According to ML-r2SCAN+rVV10, Pr(NO₃)₃·6H₂O (space group P1̄) has an electron effective mass of 17.2 m₀. At the ML model of a dielectric-dependent hybrid with spin–orbit coupling level, the junction between barium titanate and calcium zirconate, (001) orientation, at the in-plane lattice constant of GdScO₃ (remark: this method failed a lab check) shows a valence band offset of BaTiO₃ with respect to CaZrO₃ of 0.78 eV. According to ML-r2SCAN with HSE06 band edges, the point defect Se_P in skutterudite cobalt triphosphide (in the growth that favours it most) (remark: further charges may be stable) has a defect formation energy with EF halfway between the VBM and CBM of 1.21 eV. According to ML-r2SCAN+rVV10, cubic barium fluoride (110) on tetragonal Ca₄Sb₂O(001) (remark: this method failed a lab check) has an interface separation energy of 0.66 J m⁻².